zirconium(0001)–strontium oxide (110) interface
functional: ML-r2SCAN+rVV10 with HSE06 band edges
electron barrier: 0.6 eV

scandium trialuminide (111)–lithium oxide (111) interface
functional: ML-r2SCAN+rVV10 with HSE06 band edges
electron barrier: 4.6 eV

palladium(111)–calcium stannate (001) interface
functional: ML-r2SCAN+rVV10 with HSE06 band edges
electron barrier: 1.3 eV

Co(0001) on MgO(110) (rock salt structure)
functional: ML-r2SCAN+rVV10 with HSE06 band edges
electron barrier: 3.0 eV

ruthenium aluminide (110)–lead tungstate (101) interface
functional: ML-r2SCAN+rVV10 with HSE06 band edges
electron barrier: 1.8 eV

tantalum(110)–lanthanum phosphate (001) interface
functional: ML-r2SCAN+rVV10 with HSE06 band edges
electron barrier: 2.7 eV

gallium(010)–yttrium fluoride (010) interface
functional: ML-r2SCAN+rVV10 with HSE06 band edges
electron barrier: 4.1 eV

antimony(0001)–potassium bromide (001) interface
functional: ML-r2SCAN+rVV10 with HSE06 band edges
electron barrier: 3.1 eV

magnesium(0001)–indium tantalate (−111) interface
functional: ML-r2SCAN+rVV10 with HSE06 band edges
electron barrier: 1.2 eV

yttrium(0001)–sodium fluoride (001) interface
functional: ML-r2SCAN+rVV10 with HSE06 band edges
electron barrier: 1.6 eV

vanadium(110)–potassium bromide (110) interface
functional: ML-r2SCAN+rVV10 with HSE06 band edges
electron barrier: 1.1 eV

ruthenium(0001)–beryllium aluminate (100) interface
functional: ML-r2SCAN+rVV10 with HSE06 band edges
electron barrier: 5.3 eV

V(110) on MgF2(101) (rutile structure)
functional: ML-r2SCAN+rVV10 with HSE06 band edges
electron barrier: 2.8 eV

gold(111)–scandium oxide (110) interface
functional: ML-r2SCAN+rVV10 with HSE06 band edges
electron barrier: 3.2 eV

potassium(110)–beryllium oxide (10−10) interface
functional: ML-r2SCAN+rVV10 with HSE06 band edges
electron barrier: 3.5 eV

Y(0001) on LiCl(110) (rock salt structure)
functional: ML-r2SCAN+rVV10 with HSE06 band edges
electron barrier: 2.3 eV